{"formula": "FeMg3Zn4Sn8Sb16", "sg": "I-4", "xc": "ML-HSE06", "predicted energy gap [eV]": 0.47}
{"formula": "Zr4TiCN4", "sg": "R3m", "xc": "ML-r²SCAN", "shear modulus G [GPa]": 173}
{"formula": "Hg4BeS5", "sg": "I-4", "case": "(210) surface", "xc": "ML-RPBE", "DFT (RPBE) adsorption energy for H* [eV]": 0.55}
{"formula": "Ti6CCl14", "sg": "Cmce", "xc": "ML-r²SCAN+U+rVV10", "electron effective mass m* [m₀]": 19.9}
{"formula": "CaCd2As2", "sg": "P-3m1", "xc": "ML-r²SCAN", "average LTC at room temperature excluding isotope scattering, from r2SCAN Boltzmann transport calculations [W m⁻¹ K⁻¹]": 2.47}
{"formula": "Tl3PbI5", "sg": "P-62c", "xc": "ML-r²SCAN+rVV10", "valence-band hole effective mass [m₀]": 0.87}
{"formula": "Sr2Cu(KSeO3)2(SeO3)2", "sg": "P-1", "case": "at 300 K", "xc": "ML-r²SCAN", "kL (no isotope scattering) [W m⁻¹ K⁻¹]": 1.33}
{"formula": "La4Sn5Ge2", "sg": "P2/m", "xc": "ML-r²SCAN", "bulk modulus B0 [GPa]": 59}